ML-r2SCAN+U gives CuSi2O5 (Pmma, #51) an estimated band gap of 2.75 eV.
ML-r²SCAN predicts that BeB2O4 (C2/c, #15) has an electronic contribution to the dielectric constant of 2.95.
ML-r²SCAN predicts that Ba3AlGe2 (Pnma, #62) has a bulk modulus of 26.5 GPa.
ML-r2SCAN+rVV10 gives SrZn2Se3 (Cmc2_1, #36) (temperature: 300) a Tr(κ_L)/3 of the isotopically pure material at 300 K (BTE, r2SCAN functional) of 1.48 W/mK.